## La2Se3 (Ia-3), neutral Se vacancy, Se-rich
ML-r2SCAN+rVV10 results
defect formation enthalpy ΔHf: 4.55 eV

## MgCdHgSe3 (Cc)
ML-DFT-r2SCAN results
optical dielectric constant: 6.52